Values estimated by a neural network for materials that may not exist:

[ML-r2SCAN+rVV10] amorphous Ta87Ge9Ti4 oxide (remark: a learned potential made the glass): Young's modulus E = 91 GPa
[ML-r2SCAN with hybrid band edges] a-Ba0.7Mg0.3O/gallium nitride (remark: a learned potential made the glass; this method failed a lab check): conduction band offset (insulator relative to the semiconductor) = 1.07 eV
[ML-r2SCAN] Ta (Im-3m), dilute Zr solute: dissolution energy from the elemental solute = 0.67 eV
[ML-r2SCAN] largely disordered Hf3La/a-HfO2 stack, with 2 O/nm² at the interface (remark: a learned potential made the glass; this method failed a lab check): EWF = 3.38 eV
[ML-r2SCAN] Pd(In) alloy at 800 K: free energy of solute segregation to grain boundaries = -0.09 eV
[ML-r2SCAN] Y3MgAlS7 (P6_3): effective mass of holes = 1.22 m0
[an ML model of the study of a defect (r2SCAN+rVV10, against HSE06's band edges)] dry ice (CO2), H_i defect (remark: further charges may be stable): mid-gap defect formation energy in the most favourable chemical-potential limit = 2.49 eV
[ML-r2SCAN] GaScO3(01-12) (R32), from the bulk band edges: ionisation energy = 6.37 eV
[ML-r2SCAN+U] LiGaMo4O8 (F-43m): enthalpy of formation = -1.99 eV atom⁻¹
[ML-r2SCAN+rVV10] indium(101)/B-terminated titanium diboride (0001) (aluminium diboride structure) interface (remark: this method failed a lab check): work of separation = 2.42 J/m2
[ML-r2SCAN] RaSnPbO4 (P2/m), (001) surface: ionisation energy = 4.00 eV
[ML-r2SCAN with HSE06 band edges] Be5OSe4 (I-4m2), O_i defect, optimal growth conditions for forming the defect (remark: further charges may be stable): ΔHf (EF = E_VBM + Eg/2) = 2.65 eV
[ML-r2SCAN+rVV10] scandium trialuminide (111)/tungsten monoboride (112) (α-MoB structure) interface (remark: this method failed a lab check): work of separation = 3.13 J/m2
[ML-HSE06] FrCsTeAsPd(011) (Immm), from the bulk band edges: ionisation energy = 2.92 eV
[ML-HSE06 + spin-orbit coupling] In0.5625Al0.4375As0.5625P0.4375/AlPSb (Sb content 68.75%) heterostructure (substrate: InAs(001)) (remark: this method failed a lab check): valence band offset (first layer relative to the second layer) = -0.28 eV
[ML-r2SCAN] Ba7Li7BeSiSb9 (P6_3/mcm): εs = 17.0
[ML-r2SCAN+rVV10] Ba2SrSiO (P4/mmm): predicted energy band gap = 0.00 eV
[ML-r2SCAN] NaMgF3 (Pnma): ε∞ = 1.93
[ML-r2SCAN+rVV10] Rb8Mg9Hg3Te16 (R-3): r2SCAN-BTE orientationally averaged lattice thermal conductivity at 300 K in the isotopically pure limit = 0.36 W/mK
[ML-HSE06] Hf(PO4)F(001) (C2/m), from the bulk band edges: ionisation energy = 10.68 eV
[ML-HSE06] RbScW2O8 (P-3m1): enthalpy of formation = -2.56 eV atom⁻¹
[ML-r2SCAN+rVV10 with HSE06 band edges] zinc chloride (100) grown on ceria(111): valence band offset (film relative to the substrate) = -0.12 eV
[ML-r2SCAN+rVV10] Ge20Se28S52 glass (remark: a learned potential made the glass): E_form = -0.13 eV atom⁻¹
[ML-r2SCAN] 90SiO2–10HfO2 glass (mol%) (remark: a learned potential made the glass): static dielectric constant = 4.46
[ML-r2SCAN] Mg3Cd3In4S12 (R3): shear modulus = 17.7 GPa
[ML-r2SCAN+U] NaNb2O5 (C2/m): enthalpy of formation = -2.75 eV atom⁻¹
[ML-r2SCAN+rVV10 with HSE06 band edges] Fm-3m Pt(100) on P21/m ZrS3(001) (remark: this method failed a lab check): n-SBH = 0.35 eV
[ML-r2SCAN+rVV10] Sr3AlSb3 (Cmce): effective mass of electrons = 0.47 m0
[ML-r2SCAN] Ni5C4N (C2/m): bulk modulus K = 213 GPa
[ML-PBE0] Ga2O3 (R-3c), Cr_Ga defect (remark: further charges may be stable): (0/−) level relative to the valence band maximum = 4.96 eV
[ML-r2SCAN+rVV10] Zn24Ge7Te42Se27 glass (remark: a learned potential made the glass): E_form = -0.23 eV atom⁻¹
[ML-r2SCAN+rVV10] tantalum diantimonide (001) on aluminum phosphide (110) (remark: this method failed a lab check): work of separation = 1.93 J/m2